* MnMg<sub>2</sub>NaO<sub>6</sub> in #146: ML-r2SCAN+U effective mass of electrons 4.4 m₀
* ZnNaBaCl<sub>6</sub> in #5: ML-DFT-r2SCAN effective mass of electrons 15.3 m₀
* Na<sub>2</sub>BO<sub>4</sub>H<sub>4</sub>F in #12: ML-DFT-r2SCAN effective mass of electrons 0.55 m₀
* BCl<sub>3</sub> in #176: ML-r2SCAN+rVV10 effective mass of electrons 2.67 m₀